To the reader: each result here is what a machine-learned model estimates the named functional would give, not a calculation or measurement. Some random noise has been added.

For a defect pair in Si (Fd-3m) with substitutional Pt next to an extra Li atom between lattice sites, the binding energy (neutral pair relative to its separate neutral parts, positive if bound) expected from estimated HSE06 is 1.2 eV.
Note on silicon containing a single H interstitial attached to the vacancy-dopant cluster C3V: capture energy (drop in energy on adding one neutral interstitial to the neutral cluster) with estimated HSE06 is 3.2 eV.
For a system consisting of a complex of one vacancy and one Mg and two S on adjoining lattice sites in germanium, the estimated HSE06 overall cluster binding energy (all species neutral, positive when more stable than the fully separated parts) is about 6.26 eV.
Method: estimated HSE06; property: interstitial-to-cluster binding energy; structure: a single Cu interstitial held at a vacant site bordered by one Bi in substitutional positions in Ge (remark: all defects neutral); value: about 3.10 eV.
Checked the estimated HSE06 pairing energy (isolated neutral defects minus neutral pair, positive if bound) for Br at a site normally held by Si and an interstitial S atom side by side in SiGe (F-43m) and got 2.6 eV.
According to estimated HSE06, the complex binding energy (sum of the two neutral formation energies minus that of the neutral pair) for interstitial Ni with B occupying one Ge site as its nearest neighbour in germanium equals 0.88 eV.
Using estimated HSE06, we find that the neutral-interstitial binding energy for an interstitial Al atom held at the Ga2V cluster in Ge (Fd-3m) is about 4.73 eV.
Density functional theory with estimated HSE06 puts the full dissociation energy (cost of separating the cluster into a vacancy and individual dopants, all neutral) for the dopant-decorated vacancy Bi3AlV in germanium at 5.37 eV.
Here the association energy (energy released on pairing, with all species neutral) for a defect pair in SiGe with Cd occupying one Si site next to an interstitial Mn atom is given by estimated HSE06 as 1.9 eV.
As for one Nb atom in an interstitial position and the O interstitial on neighbouring sites in SiGe (F-43m), the binding energy (energy released when two neutral defects form a neutral pair) with estimated HSE06 comes out at about 0.6 eV.
Note that the estimated HSE06 pair binding energy (energy of the isolated neutral defects minus that of the neutral pair) for one Sb atom in place of a host Ge atom as a nearest neighbour of a single B atom replacing Ge in germanium is 1.2 eV.
Estimated HSE06 puts the binding energy (cost of moving the two defects far apart, all species neutral) for a complex of interstitial Ni and the Pt_Ge substitutional defect at nearest-neighbour separation in Ge (Fd-3m) at 1.4 eV.
Within the estimated HSE06 approximation, the interstitial detachment energy (cost of moving the added interstitial far from the cluster, all species neutral) for the vacancy-dopant cluster Sn4V in germanium after capturing interstitial Al takes the value 2.7 eV.
We consider substitutional Pd and an interstitial Hf atom on neighbouring sites in Ge (Fd-3m), for which the estimated HSE06 binding energy (energy released when two neutral defects form a neutral pair) is about 2.1 eV.
In the estimated HSE06 description of an extra Ru atom between lattice sites and vanadium at a site normally held by Si in adjacent positions in the SiGe, ordered as zinc blende (the real alloy is random) lattice, the pairing energy (isolated neutral defects minus neutral pair, positive if bound) is about 1.34 eV.
The estimated HSE06 value of the sequential binding energy (energy with which the preformed neutral cluster holds one further neutral interstitial) for a dopant-vacancy complex of composition S3V in Ge with one F atom in an interstitial position attached is 1.9 eV.
The interstitial-to-cluster binding energy obtained with estimated HSE06 for the defect in Ge (Fd-3m) made by adding a single Na interstitial to the Si3V cluster (remark: all defects neutral) is 1.37 eV.
